Estimated by a model fitted to DFT

We ran ML-r2SCAN on migration of the C interstitial in zincblende InP (q = -2) and found that its migration barrier is 1.23 eV.
We ran estimated HSE06 on diffusion of the Cu_C-V_C complex in 4H-CSi (q = +2) and found that its migration barrier is 4.44 eV.